Estimated by a model fitted to DFT

crystal	case	method	defect-pair binding energy for O_C(+1) + Sn_Si(0) → O_C–Sn_Si(+1) [eV]
3C-SiC	O at a C site next to substitutional Sn on the Si sublattice	estimated HSE06	0.63